Surrogate-model predictions

1. R-3m PdCoO2(01-12) grown on Fm-3m RbCl(100): ML-predicted r2SCAN+rVV10 (remark: this method failed a lab check: work of separation) work of separation 0.5 J/m²